Surrogate-model predictions

When Sc (0001) in contact with anti-rutile-type Ti$_{2}$N (101) is calculated with surrogate r2SCAN+rVV10 (remark: this method has passed no lab check, and failed one on pairs that react), the work of separation is 3.04 J/m2.
When FeCo (110) [Pm-3m] deposited on PdTe$_{2}$ (0001) [P-3m1] is calculated with surrogate r2SCAN+rVV10, the work of separation is 2.17 J/m2.
We ran surrogate r2SCAN+rVV10 on P63/mmc Zr3Al3C5(0001) on Fm-3m HoAs(100) and found that its work of separation is 1.61 J/m2.
We ran surrogate r2SCAN+rVV10 on Cr$_{2}$AlC (0001) [P6$_{3}$/mmc] deposited on SrCaGe (100) [Pnma] (remark: this method failed a lab check: work of separation) and found that its work of separation is 1.29 J/m2.
We ran surrogate r2SCAN+rVV10 on BAs (111)B [F-43m] deposited on Li$_{2}$S (111) [Fm-3m] and found that its work of separation is 0.49 J/m2.
We ran surrogate r2SCAN+rVV10 on Nb$_{2}$Se$_{3}$ (10-1) [P2$_{1}$/m] deposited on LaNbO$_{4}$ (110) [C2/c] (remark: this method failed a lab check: work of separation) and found that its work of separation is 0.67 J/m2.
We ran surrogate r2SCAN+rVV10 on TiW (110) [Fd-3m] [bcc (110)] deposited on RbNdS$_{2}$ (10-14) [R-3m] (remark: this method failed a lab check: work of separation) and found that its work of separation is 1.27 J/m2.
When ZrO$_{2}$ (101) [P4$_{2}$/nmc] deposited on Zn$_{2}$SnO$_{4}$ (101) [Imma] [spinel (111)] is calculated with surrogate r2SCAN+rVV10, the work of separation is 1.19 J/m2.
When Ca$_{3}$WO$_{6}$ (10-1) [P2$_{1}$/c] deposited on AgBr (110) [Fm-3m] is calculated with surrogate r2SCAN+rVV10, the work of separation is 0.95 J/m2.
When V$_{3}$Sb (110) [Pm-3n] deposited on CsGeI$_{3}$ (11-20) [R3m] is calculated with surrogate r2SCAN+rVV10 (remark: this method failed a lab check: work of separation), the work of separation is 2.25 J/m2.
When P63mc MgTe(10-10) on P3121 Se(10-10) is calculated with surrogate r2SCAN+rVV10, the work of separation is 0.26 J/m2.
We ran surrogate r2SCAN+rVV10 on YAg (110) [Pm-3m] deposited on Sr (0001) [P6$_{3}$/mmc] and found that its work of separation is 1.27 J/m2.
When LaPd$_{3}$ (111) [Pm-3m] deposited on NbN (10-11) [P-6m2] is calculated with surrogate r2SCAN+rVV10, the work of separation is 2.84 J/m2.
We ran surrogate r2SCAN+rVV10 on P6222 NbGe2(0001) on P63/mmc LiNbO2(0001) (remark: this method failed a lab check: work of separation) and found that its work of separation is 0.96 J/m2.
When Pd$_{2}$Si (10-10) [P-62m] deposited on Nb$_{3}$S$_{4}$ (10-10) [P6$_{3}$/m] is calculated with surrogate r2SCAN+rVV10, the work of separation is 1.83 J/m2.
When As (0001) [R-3m] deposited on Te$_{3}$SeO$_{8}$ (001) [P-1] is calculated with surrogate r2SCAN+rVV10 (remark: this method failed a lab check: work of separation), the work of separation is 0.19 J/m2.
We ran surrogate r2SCAN+rVV10 on Ir$_{2}$Si (001) [Pnma] deposited on HfTe$_{2}$ (0001) [P-3m1] and found that its work of separation is 0.96 J/m2.
We ran surrogate r2SCAN+rVV10 on I4/mmm Ba2PbO4(001) on Cmcm Sr2Ta2O7(010) and found that its work of separation is 0.78 J/m2.
When SmRh (100) [Pm-3m] deposited on MgMoO$_{4}$ (110) [C2/m] is calculated with surrogate r2SCAN+rVV10 (remark: this method failed a lab check: work of separation), the work of separation is 1.84 J/m2.
We ran surrogate r2SCAN+rVV10 on Pt$_{3}$Si (10-1) [C2/m] deposited on ZnSiAs$_{2}$ (110) [I-42d] (remark: this method failed a lab check: work of separation) and found that its work of separation is 1.95 J/m2.
When P63/mmc Re(0001) on Fm-3m Pt(110) is calculated with surrogate r2SCAN+rVV10, the work of separation is 4.62 J/m2.
We ran surrogate r2SCAN+rVV10 on Sc (0001) in contact with rhombohedral trifluoride-type AlF$_{3}$ (01−12) (remark: this method failed a lab check: a work of adhesion's change between two substrates) and found that its work of separation is 1.39 J/m2.
When HfRu (110) [Pm-3m] deposited on Ti (10-11) [P6$_{3}$/mmc] is calculated with surrogate r2SCAN+rVV10, the work of separation is 4.54 J/m2.
We ran surrogate r2SCAN+rVV10 on CoSi$_{2}$ (110) [Fm-3m] deposited on Ta$_{2}$C (0001) [P-3m1] and found that its work of separation is 4.89 J/m2.
When Cd (0001) [P6$_{3}$/mmc] deposited on Y$_{3}$Ge$_{5}$ (010) [Fdd2] is calculated with surrogate r2SCAN+rVV10, the work of separation is 1.18 J/m2.
We ran surrogate r2SCAN+rVV10 on DyH$_{2}$ (111) [Fm-3m] deposited on Cr$_{3}$Si (111) [Pm-3n] and found that its work of separation is 3.1 J/m2.
When P6/mmm NdGa2(10-12) on Cmcm ZrSi2(001) is calculated with surrogate r2SCAN+rVV10, the work of separation is 2.1 J/m2.
We ran surrogate r2SCAN+rVV10 on P43212 ZnP2(001) on F-43m AlP(110) and found that its work of separation is 0.64 J/m2.
We ran surrogate r2SCAN+rVV10 on TaS$_{2}$ (0001) [P6$_{3}$/mmc] deposited on NiSb$_{2}$ (010) [Pnnm] and found that its work of separation is 0.59 J/m2.
When Pm-3n V3Sb(100) on Pm-3n W(100) is calculated with surrogate r2SCAN+rVV10, the work of separation is 5.83 J/m2.
When Pm-3m TbHg(111) on Pnma MoO3(100) is calculated with surrogate r2SCAN+rVV10 (remark: this method failed a lab check: work of separation), the work of separation is 3.67 J/m2.
When Pt (001) in contact with Ga-terminated 211 MAX-type Ti$_{2}$GaC (0001) is calculated with surrogate r2SCAN+rVV10 (remark: this method has passed no lab check, and failed one on pairs that react), the work of separation is 4.88 J/m2.